orthorhombic ruthenium diboride by ML-DFT (r2SCAN) → mean linear thermal expansion at 300 K 4.9 ppm/K